Estimates, from a fitted model

# ML-estimated lattice constant [Å]; ML-estimated bulk modulus B [GPa]; ML-estimated melting point [K]; ML-estimated linear thermal expansion coefficient [×10⁻⁶ K⁻¹]
Li3Ca0.4Sr0.6MnN3 (R-3) | 5.95 78 1339 15
Zr2Ni0.1Fe0.9 (I4/mcm, #140) | 7.3 110 1373 11
Nb6Tl2VI3.6Cl14.4 (R-3, #148) | 9.8 29 937 20
Yb3Fe5O12 (Ia-3d) | 12.5 150 1926 7.4
LuCo3B (Pm-3m, #221) | 3.96 180 1707 10
LiSrCo2F7 (Fd-3m) | 7.9 69 1174 16
Cs3ZnF7 (P4/mbm) | 7.9 27 727 28
CaAlSiH0.7F0.3 (P3m1, #156) | 4.41 56 1164 16